Learned estimates of DFT results:

Fe5Bi5I18Br12 (P-31c), at 300 K; ML-r2SCAN+U+rVV10; median velocity of the phonons responsible for heat conduction 1.05 km s⁻¹